Surrogate-model predictions for materials that may not exist (not calculations)

Nb3Ga4Cu2Au11 in P-42m by ML-DFT (r2SCAN) → heat of formation -0.14 eV atom⁻¹